# Output of a DFT surrogate (not simulated directly)

[ML-r2SCAN] Ca-doped Ti at 600 K: intergranular segregation free energy = -0.32 eV